* hexagonal Y6GaSb2 (P-62m, hexagonal): ML-DFT (r2SCAN) reflectivity at 633 nm 46.5 %
* rhombohedral Pt2ZnGa4 (R-3m, rhombohedral): ML-DFT (r2SCAN) reflectivity at 633 nm 71.5 %
* tetragonal Y3Ni2 (P4/mmm, tetragonal): ML-DFT (r2SCAN) reflectivity at 633 nm 52.2 %
* tetragonal YCrSn2 (I4/mmm, tetragonal): ML-DFT (r2SCAN) reflectivity at 633 nm 53.8 %